Approximate values from a learned model for materials that may not exist (not calculations).

When P4/nmm SrHBr(001) on P212121 BaGeO3(001) is calculated with ML-r2SCAN+rVV10 with HSE06 band edges, the VBO (SrHBr − BaGeO3) is 0.37 eV.
When the (010) face of Tl2PtAs4Se8 (#2) is calculated with ML-r2SCAN+rVV10, the valence band maximum below the vacuum level is 5.16 eV.
When Al19.4Hf7.7Si5.5Zr4O63.4 glass is calculated with ML-r2SCAN with HSE06's shift (remark: a learned potential made the glass; this method failed a lab check), the predicted E_Tauc is 5.70 eV.
We ran ML-r2SCAN+rVV10 on Ca2ZnSi2S7 (#15) (at T = 300 K) and found that its κ_L (isotopically pure) is 0.98 W/m·K.
We ran ML-r2SCAN on Ag2MgSiSeS3 (Cm) and found that its predicted band gap is 1.73 eV.
We ran ML-r2SCAN on a film of In3Zr on a-HfSiO4 (remark: a learned potential made the glass; this method failed a lab check) and found that its effective metal work function is 4.19 eV.
We ran ML-r2SCAN+rVV10 on the (31-1) surface of Sr2CuZn2 (C2/m) and found that its work function φ is 2.89 eV.
We ran an ML model of a learned potential on amorphous As56Al44 oxide and found that its specific mass is 3.27 g/cm³.
When B30.4Y9.6O60 glass is calculated with ML-r2SCAN (remark: a learned potential made the glass), the static k value is 7.43.
When ZrS2(0001) [P-3m1]/Ca2Sn(001) [Pnma], fit 3 is calculated with ML-r2SCAN+rVV10 (remark: this method failed a lab check), the work of separation is 1.06 J/m^2.
We ran ML-r2SCAN+rVV10 on Y5C2Cl9 (#62) and found that its conduction-band effective mass is 4.4 m₀.
We ran ML-r2SCAN on EuLaGa2N2 (#115) and found that its free-carrier plasma frequency is 2.47 eV.